Estimates, from a fitted model

Columns: ML-estimated Debye temperature [kelvin]; ML-estimated mean atomic volume [Å³]; ML-estimated formation enthalpy [eV per atom]
HgNd₂S₄, 217 25 -1.75
O₈SrV₂Zr, 391 14.8 -2.96
Cd₂GaV₃ (P6₃/mmc), 354 16.2 -0.03
P₂Rh₃Sm, 356 15.4 -1.08
EuRhGa2, 228 19.5 -0.76
YbPd₀.₀₆Ni₂.₉₄Si, 302 13.5 -0.62
Au₂BaBi₂, 132 28 -0.54
AgAs₇Ba₄Ge₆, 248 26 -0.64